Neural-network predictions for materials that may not exist (not first-principles results):

Calculations on orthorhombic Cs2Ba2SrO4 (C222_1) with ML-r²SCAN+rVV10 yield an estimated band gap of 2.04 eV.

With ML-DFT (r2SCAN), we obtain for orthorhombic TiSi3(010) surface (Pmma) a surface energy of 1.59 J/m2.